Machine-learning estimates for possibly hypothetical materials (not calculations)

- Zn₂Fe₇Co₃Pt₇ [C2/m, No. 12]: ML-r2SCAN meta-GGA predicted electronic band gap 0.0 eV